Sc$_4$Ni$_2$Sn$_4$Bi intermetallic [C2/m]
functional: ML-DFT-r2SCAN
Drude plasma frequency: 2.5 eV

LaIn$_3$O$_6$ (lanthanum indium oxide) [P2$_1$/m], (001)-oriented surface
functional: ML-r2SCAN+rVV10
ionisation energy: 6.1 eV